Surrogate-model predictions

{"formula": "tetragonal GeO2(100)/rhombohedral FeBO3(10-14)", "xc": "ML-estimated r2SCAN+rVV10", "ideal work of separation [J/m^2]": 0.67}
{"formula": "orthorhombic CaSnO3(010)/tetragonal AgAuF4(100)", "xc": "ML-estimated r2SCAN+rVV10", "ideal work of separation [J/m^2]": 1.19}
{"formula": "Fd-3m SrPd2(110) on Cmcm ScGe(010)", "xc": "ML-estimated r2SCAN+rVV10", "ideal work of separation [J/m^2]": 2.48}
{"formula": "F-43m CdSe(100) on P4/nmm BiOBr(001)", "xc": "ML-estimated r2SCAN+rVV10", "ideal work of separation [J/m^2]": 0.21}
{"formula": "tetragonal TaP(101)/tetragonal MnF2(101)", "xc": "ML-estimated r2SCAN+rVV10", "remark": "this method failed a lab check: work of separation", "ideal work of separation [J/m^2]": 1.22}
{"formula": "tetragonal Ta2Ni(110)/cubic InP(111)A", "xc": "ML-estimated r2SCAN+rVV10", "remark": "this method failed a lab check: work of separation", "ideal work of separation [J/m^2]": 3.27}
{"formula": "C2/c Cu6Sn5(110) on Pm-3m FeRh(100)", "xc": "ML-estimated r2SCAN+rVV10", "ideal work of separation [J/m^2]": 3.22}
{"formula": "B-terminated aluminium diboride-structured YB2(0001) covered by Pb(111)", "xc": "ML-estimated r2SCAN+rVV10", "remark": "this method has passed no lab check, and failed one on pairs that react", "ideal work of separation [J/m^2]": 2.25}
{"formula": "Fd-3m ZrW2(110) on P63/mmc Ta2AlC(0001)", "xc": "ML-estimated r2SCAN+rVV10", "ideal work of separation [J/m^2]": 4.98}
{"formula": "P63/mcm Nb5N6(0001) on P-3m1 CaI2(0001)", "xc": "ML-estimated r2SCAN+rVV10", "remark": "this method failed a lab check: work of separation", "ideal work of separation [J/m^2]": 0.6}
{"formula": "cubic VH2(111)/cubic GaAs(111)A", "xc": "ML-estimated r2SCAN+rVV10", "remark": "this method failed a lab check: work of separation", "ideal work of separation [J/m^2]": 0.95}
{"formula": "cubic LaS(100)/cubic Cu3TaSe4(100)", "xc": "ML-estimated r2SCAN+rVV10", "remark": "this method failed a lab check: work of separation", "ideal work of separation [J/m^2]": 1.25}
{"formula": "orthorhombic Li3PO4(101)/hexagonal InGaO3(11-20)", "xc": "ML-estimated r2SCAN+rVV10", "ideal work of separation [J/m^2]": 1.09}
{"formula": "Fm-3m Al(111) on F-43m BeSe(110)", "xc": "ML-estimated r2SCAN+rVV10", "remark": "this method failed a lab check: work of separation", "ideal work of separation [J/m^2]": 0.3}
{"formula": "tetragonal NbGa3(112)/orthorhombic MoP2(010)", "xc": "ML-estimated r2SCAN+rVV10", "ideal work of separation [J/m^2]": 1.87}
{"formula": "I4/mcm CoSn2(100) on R-3c LaAlO3(0001)", "xc": "ML-estimated r2SCAN+rVV10", "remark": "this method failed a lab check: work of separation", "ideal work of separation [J/m^2]": 0.67}